Estimates, from a fitted model

# ML-estimated low-frequency dielectric constant; ML-estimated band gap [eV]; ML-estimated bulk modulus [GPa]
Dy3CoO6 is 13.5 2.49 161
Sr2CeNbO6 is 30.4 2.06 125
MgCr2Se4 is 10.5 1.41 74
GaP3O9 is 4.97 7.30 34.9
Ti0.97Pb0.03O2 is 60 3.14 207
Sr2LaSbO6 is 17.8 4.04 127
Na3La3N4 is 29.4 1.65 68
CsMgVO4 is 7.3 3.69 41.3
Ca2YFe3O8 is 22.4 1.97 151
F12FeTa2 is 6.3 3.45 25.0
TmN0.85O0.15 is 31.0 1.94 179
Li3WS3BrO is 5.8 3.26 18.8
Sr2Lu0.05Ho0.95NbCe0.018O6.04 is 28.6 3.89 142
CoPb3WO7 is 38.1 2.27 81
NaGeFeO4 is 9.3 2.57 79
CuMo3F20 is 5.8 3.27 15.9
Sr3Zn2Te2O9 is 12.4 3.76 69
YTiSbO6 is 17.9 3.49 151
Mg5Nb2O15Ta2 (space group P-3m1) is 15.9 4.26 144
Cr3InN4 is 23.5 1.03 209
Ba2BO3I0.96N0.04 is 8.7 4.49 41.8